A fitted model's guesses for real and hypothetical materials (not calculations):

According to ML-r²SCAN, an isolated Se solute atom in Al (aluminium) (Fm-3m, No. 225) has a ΔH_sol (elemental solute reference) of 1.04 eV.